{"formula": "monoclinic Y₆PO₃Se₂", "sg": "#12", "xc": "ML-r²SCAN+rVV10", "plasma frequency [eV]": 3.00}
{"formula": "triclinic Na₈Y₈Mg₇CdSe₂₄", "sg": "#2", "xc": "ML-HSE06", "predicted VBM–CBM gap [eV]": 2.72}
{"formula": "orthorhombic ordered In₀.₅Ga₀.₅N", "sg": "#26", "case": "Mg_Ga", "xc": "ML-r²SCAN with HSE06 band edges", "remark": "further charges may be stable", "(0/-) thermodynamic transition level above the valence band edge [eV]": 0.06}
{"formula": "tetragonal Ir₂RuGa", "sg": "#139", "xc": "ML-r²SCAN+rVV10", "bulk modulus K [GPa]": 304}
{"formula": "rhombohedral hafnium selenite", "sg": "#148", "xc": "ML-r²SCAN", "high-frequency dielectric constant ε_∞ (r2SCAN)": 3.36}
{"formula": "Ba15Ta2V5P3O40", "sg": "P-1", "xc": "ML-r²SCAN+U", "m_h [m_e]": 16.6}
{"formula": "Cs2Mg2Sn", "sg": "I-42d", "xc": "ML-r²SCAN", "formation energy [eV per atom]": -0.12}
{"formula": "NiGeSn", "sg": "C2/m", "case": "(10-1) surface", "xc": "ML-r²SCAN", "WF [eV]": 4.42}
{"formula": "orthorhombic ZrMo₂O", "sg": "#65", "case": "(0 4 1) face", "xc": "ML-r²SCAN", "WF [eV]": 3.75}
{"formula": "Sr0.5Pb0.5Hf0.5Ge0.5O3/Ca0.5Pb0.5SnO3 on SrTiO3(001)", "xc": "an ML model of a dielectric-dependent hybrid + spin-orbit coupling", "remark": "this method failed a lab check", "valence band offset ΔE_v (positive if lower in the second layer) [eV]": -0.02}
{"formula": "CaP2Al4", "sg": "P42/mnm", "xc": "ML-r²SCAN", "shear modulus [GPa]": 39.6}
{"formula": "amorphous SiO₂/HfO₂ stack with an oxide layer whose cations are 50% barium and 50% beryllium", "xc": "ML-r²SCAN", "remark": "a learned potential made the glass; this method failed a lab check; the HfO2 is largely crystalline", "ΔV_th [V]": -0.830}